Predictions of a model fitted to DFT for real and hypothetical materials (not simulated directly):

With ML-r2SCAN, we obtain for Sr₂AgN (space group Cmcm, orthorhombic) a predicted band gap of 0.00 eV.

With ML-r2SCAN+rVV10 with HSE06 band edges, we obtain for PtS₂ monolayer in contact with Y(0001) (remark: this method failed a lab check) an electron Schottky barrier of 1.57 eV.

Calculations on Ti₂RuO (space group P4/mmm, tetragonal) with ML-HSE06 yield a predicted band gap of 0.00 eV.

Calculations on ordered Mg₀.₀₆₂₅Zn₁.₉₃₇₅OS (space group C2, monoclinic) with ML-r2SCAN yield a mean κ_lat at 300 K with no phonon–isotope scattering (r2SCAN phonon BTE) of 12.3 W/(m K).